ML estimates for known or invented materials.

When MnFe(VO₄)₂ in No. 11 is calculated with ML-r2SCAN+U, the Poisson's ratio (μ) is 0.27.
We ran ML-r2SCAN+rVV10 on Zn3AlPS3 in R3m and found that its Pugh's ratio B/G is 2.1.
When MgRh₂Ga₃ in No. 11 is calculated with ML-DFT (r2SCAN), the average volume per atom is 16 Å3/atom.
We ran ML-r2SCAN+rVV10 on Sn(100) on AlPO4(10−12) (berlinite structure) (remark: this method failed a lab check) and found that its angle of contact is 123 °.
When NdAc₂O₅ in No. 55 is calculated with ML-r2SCAN+U, the vibrational free energy at 298 K is 4 meV per atom.
When Ag2HfS3 in C2/m is calculated with ML-r2SCAN+rVV10, the predicted direct-gap volume deformation potential aV is 1.9 eV.
We ran ML-DFT (r2SCAN) on Sr₆Cu₃Pd₉Se₈S₄ in No. 99 and found that its reflectance at the dip is 26 %.
We ran ML-r2SCAN+rVV10 with HSE06 band edges on an O substitutional on S in Te₂S₃ in No. 8 (at the chemical potential limit most favorable to the defect) (remark: further charges may be stable) and found that its E_f(q = +1, EF = E_VBM) is 0.8 eV.